Values estimated by a neural network for real and hypothetical materials:

Sr15Al8Ga4Se30 in C2 | ML-r²SCAN+rVV10 and r²SCAN | max. coupling kt² 1.73 %